Learned estimates of DFT results for possibly hypothetical materials (not first-principles results).

When sodium dititanate (Na2Ti2O5) (space group #46) is calculated with ML-r2SCAN meta-GGA, the hole effective mass is 1.83 mₑ.
We ran ML-r2SCAN+rVV10 on PdB6C4O4 (space group #5) and found that its hole effective mass is 0.72 mₑ.
When CoRhF6 (space group #2) is calculated with ML-r2SCAN+U, the hole effective mass is 5.3 mₑ.
When KNa5AlAs3 (space group #2) is calculated with ML-HSE06 with spin-orbit coupling where it matters, averaged at 300 K, over all directions, the ⟨mh*⟩ (HSE06) is 1.80 mₑ.